Every entry in this file is a machine-learned estimate of what the listed functional would return, not a calculated or measured result. Some random noise has been added.

The segregation energy per dopant atom obtained with ML-estimated r2SCAN for an interface between ScSn2 and Si(110) containing one W atom in an interstitial position (remark: an idealized interface) is -2.19 eV.
Going by ML-estimated r2SCAN, the segregation energy (final minus initial energy as the dopant leaves the semiconductor interior for the best interface site) for an interface between TaV2 and Si(110) containing a substitutional N atom (remark: an idealized interface) should be -2.4 eV.
For reference, the ML-estimated r2SCAN segregation energy (final minus initial energy as the dopant leaves the semiconductor interior for the best interface site) for the Mn interstitial where PdGe meets Si(111) (remark: an idealized interface) is about -1.8 eV.
The interface segregation energy (lowest-energy interface site minus semiconductor bulk site) that ML-estimated r2SCAN assigns to one B atom in place of a host Si atom at the interface that Si(111) forms with YB2 (relaxed from COD 1510853) (remark: an idealized interface) is -0.5 eV.
The ML-estimated r2SCAN value of the interfacial segregation energy (energy at the preferred interface site, taking the semiconductor interior as zero) for the amorphous Al0.6Ti0.4O1.7/Si(001) interface with Zn on the Si sublattice (remark: an idealized interface; a learned potential made the glass) is 0.2 eV.
Question: For interstitial Zn at the GdSi2 (ThSi2 type)/Si(110) interface (remark: an idealized interface), what is the interfacial segregation energy in ML-estimated r2SCAN? Answer: about -2.57 eV.
The ML-estimated r2SCAN number for the segregation energy (dopant energy at the best interface site minus that inside the semiconductor) of the Ti_i defect placed at the Pb-on-Si(111) interface (remark: an idealized interface) is -0.7 eV.
Modelling Hf4CuSi4 on Si(001) with a single N interstitial at the interface (remark: an idealized interface) with ML-estimated r2SCAN, one finds that the segregation energy (final minus initial energy as the dopant leaves the semiconductor interior for the best interface site) is -2.3 eV.
Question: For one C atom in place of a host Ge atom in the interfacial region of VSi2/Ge(110) (remark: an idealized interface), what is the segregation energy (best interface site versus semiconductor bulk, negative values favour pile-up) in ML-estimated r2SCAN? Answer: -0.9 eV.
The ML-estimated r2SCAN value of the interfacial segregation energy (energy at the preferred interface site, taking the semiconductor interior as zero) for interstitial Hf at the junction of ScRu (relaxed from COD 1523180) and Si(111) (remark: an idealized interface) is about -3.1 eV.
Evaluating the interface segregation energy for In on a host lattice site at the SiGe(110) face beneath a layer of NiSi2 (remark: an idealized interface) with ML-estimated r2SCAN gives -0.5 eV.
Here the segregation energy (energy change on moving the dopant from inside the semiconductor to its most stable interface site) for one Au atom in an interstitial position at the buried interface of IrO2 (rutile type)-covered Si(111) (remark: an idealized interface) is given by ML-estimated r2SCAN as -3.2 eV.
The ML-estimated r2SCAN value of the segregation energy for the B_i defect at the junction of Ru (hcp) and Si(111) (remark: an idealized interface) is -3.0 eV.
The short answer is that the ML-estimated r2SCAN bulk-to-interface transfer energy (dopant energy at the best interface site minus that in the semiconductor) for N on a host lattice site at the boundary between Si(110) and a film of Pd (remark: an idealized interface) is -2.7 eV.
Q: What is the ML-estimated r2SCAN energy of segregation (dopant at the optimal interface site minus dopant in the semiconductor) for an extra H atom between lattice sites at an interface site in the La (fcc)/Si(001) stack (remark: an idealized interface)? A: about -2.0 eV.
The entry for Ge occupying one Si site at the interface of EuSi2 on Si(110) (remark: an idealized interface) records the ML-estimated r2SCAN interfacial segregation energy as -0.1 eV.
As for substitutional Ga on the Ge site placed at the V3Rh-on-Ge(111) interface (remark: an idealized interface), the segregation energy (energy change on moving the dopant from inside the semiconductor to its most stable interface site) with ML-estimated r2SCAN comes out at -0.81 eV.
Applied to an interstitial C atom located at the Si(001)/amorphous Ga0.9Al0.1O1.5 boundary (remark: an idealized interface; a learned potential made the glass), ML-estimated r2SCAN gives the best-site segregation energy as about -0.61 eV.
